Machine-learning estimates, not calculations

1. 4H-SiC, Be–Ti complex (Be(i)–Ti(Si)): ML-predicted HSE06 E_b for neutral pair from neutral constituents (positive means attraction) 0.79 eV